the PbTe (110)/CaP (10-10) heterointerface was studied in ML-r2SCAN+rVV10 with HSE06 band edges, where its barrier height for holes going from PbTe to CaP equals -0.43 eV.